Estimates, from a fitted model

Columns: ML-estimated Debye temperature [K]; ML-estimated melting point [K]; ML-estimated incompressibility [gigapascals]; ML-estimated enthalpy of formation from the elements [eV/atom]
ScSi₂Ag: 427, 1352, 104, -0.45
NiO9P2Sr3: 478, 1829, 106, -2.94
IrW₂O₆: 365, 1519, 197, -1.77
Gd₂₆Fe₈In₉: 202, 1212, 52, -0.37
Co₀.₅Fe₁.₅CrGa: 409, 1414, 168, -0.13
Ta₂Si₁₈Sn₃: 410, 1251, 101, 0.01
Lu₃Cu: 172, 1177, 55, -0.18
NdYTl3B2Pt3: 206, 1427, 116, -0.59
TmAlO₃: 602, 2197, 211, -3.77
As₅Se₈: 181, 648, 18.3, -0.17
hexagonal PdPt₂ (P6₃/mmc): 255, 1898, 258, -0.02
FeGeBi₃: 161, 725, 57, 0.03
TmVGe₃: 341, 1524, 106, -0.54
CoSn₁.₄In₀.₆: 308, 1067, 105, -0.11
hexagonal LaMg₂Ir₃ (P6/mmm): 265, 1810, 137, -0.50
Y₆Ni₆C: 274, 1327, 92, -0.43